YAg4PdAu2 (C2/c, #15) by ML-r²SCAN → Debye temperature 212 K